Machine-learning estimates, not calculations

Formula  Functional  Remark  Result
Au(110)/TmAu(110) junction  ML-predicted r2SCAN+rVV10  -  ideal work of separation (W_sep) 3.02 J/m²
I4/mmm In(101) on Pm-3n Mo3Si(100)  ML-predicted r2SCAN+rVV10  -  ideal work of separation (W_sep) 2.78 J/m²
Bi(01-12)/NaH(100) junction  ML-predicted r2SCAN+rVV10  this method failed a lab check: work of separation  ideal work of separation (W_sep) 0.3 J/m²
TiH2(101)/As2S3(010) junction  ML-predicted r2SCAN+rVV10  this method failed a lab check: work of separation  ideal work of separation (W_sep) 1 J/m²
BaPd(010)/InP(110) junction  ML-predicted r2SCAN+rVV10  this method failed a lab check: work of separation  ideal work of separation (W_sep) 1.13 J/m²
P4/mmm TiAlN2(001) [rock salt (100)] on Fm-3m TaN(100)  ML-predicted r2SCAN+rVV10  -  ideal work of separation (W_sep) 1.79 J/m²
Ga2O3(0001) (corundum type) covered by Rh(111)  ML-predicted r2SCAN+rVV10  this method failed a lab check: a work of adhesion's change between two substrates  separation work 1.49 J/m²
AlB2-type YSi2(10-10)/AlO2H(100) junction  ML-predicted r2SCAN+rVV10  this method failed a lab check: work of separation  ideal work of separation (W_sep) 0.31 J/m²